Estimates for ideal, clean interfaces

With ML-predicted r2SCAN+rVV10, we obtain for P-3m1 SiTe2(10-10) on Fm-3m Ir2P(111) a W_sep of 2.38 J m⁻².
Calculations on P42/mnm Ti2N (110)/Pnnm CaCl2 (010) with ML-predicted r2SCAN+rVV10 (remark: this method failed a lab check: work of separation) yield a W_sep of 0.84 J m⁻².